Machine-learning estimates, not calculations

formula; space group; case; theory; pair binding energy (N_O[2+] + N_O[2+] → (N_O-N_O)[4+], > 0 is attractive) [eV]
HfO2; Pca2_1; (N_O + N_O) complex; surrogate HSE06; 2.84